Estimates from a network trained on simulations for known or invented materials (not calculations).

Sr3IrO5 (Pnnm) / ML-r²SCAN / r2SCAN-BTE orientationally averaged lattice thermal conductivity at room temperature in the isotopically pure limit 3.3 W/m·K
Cs5Na2Tl3Te5 (P21212, no. 18), temperature: 300 / ML-r2SCAN+rVV10 / r2SCAN-BTE orientationally averaged lattice thermal conductivity at room temperature in the isotopically pure limit 0.268 W/m·K
CoBiSeS3O3 (P-1, no. 2), at T = 300 K / ML-r2SCAN+U / kL (no isotope scattering) 1.35 W/m·K
PtTeICl (P21/m, no. 11) / ML-r2SCAN+rVV10 / r2SCAN-BTE orientationally averaged lattice thermal conductivity at room temperature in the isotopically pure limit 2.69 W/m·K